Estimates, from a fitted model

Columns: ML-estimated lattice constant [Å]; ML-estimated formation enthalpy per atom [eV atom⁻¹]; ML-estimated volume per atom V₀ [Å³]; ML-estimated Debye temperature Θ_D [K]
YGa5Fe (P4/mmm), 4.222 -0.39 17.29 374
Rb3Zn0.3Ca0.7H5 (#140), 8.43 -0.35 22.0 226
Sc0.8Y0.2N (Fm-3m), 4.651 -2.10 11.91 772
Au3BSm (#221), 4.902 -0.49 17.23 193
CsVFeF6 (#227), 10.36 -2.97 15.81 280
Ti6FeAs2 (P-62m), 7.19 -0.69 15.71 437
MnTe3P (R-3), 6.66 -0.26 28.6 164
Mg2P0.648Se0.072Ir5B2 (#127), 9.73 -0.51 12.67 343
Ba3.6La0.4As2.6 (#220), 10.86 -1.28 35.2 186
Ru0.2Au0.8 (#225), 5.454 0.19 16.20 174
Ni(GaV)2 (P4/mbm), 7.60 -0.29 13.61 439
Er3As5O12 (#217), 10.98 -2.40 14.93 329
Hf0.8Zr0.2SiO4 (#141), 6.83 -3.55 10.86 629
CdBi2Se4 (#82), 6.62 -0.40 27.8 168
Ni2Ti0.4Nb0.6S (#225), 8.39 -0.69 13.11 346
HoRu4Sn12 (Im-3), 8.90 -0.27 21.7 261
Au0.1Nb0.9C (#225), 4.924 -0.56 11.50 617
CsNbSO6 (#227), 10.17 -2.24 16.42 304
NiCuCrGa (#225), 5.558 -0.15 12.51 297
BeSiO3 (R-3c), 5.432 -3.09 8.40 1052
GdO3B2 (#191), 5.652 -2.79 11.46 484
Cs3Sb2Ni3 (R-3m), 5.843 -0.30 31.7 138
Zn2GeSiP4 (#82), 5.387 -0.36 19.52 444
AlSnPt (#216), 6.044 -0.69 19.46 265
BaMg2EuH8 (#164), 4.554 -0.50 12.69 382
Sr3PrRhO6 (#167), 9.48 -2.81 14.61 401
YPd2B (P6222), 6.010 -0.74 15.57 287
BaEuMnO4 (#139), 4.144 -2.91 13.95 373
Nb2MnC (P63/mmc), 3.127 -0.36 13.50 460
C6MgN6Na4Se6 (#163), 9.16 -0.22 21.3 189
Yb4P3 (#161), 8.63 -1.41 23.5 248
KFeF6 (#148), 7.09 -2.21 13.96 229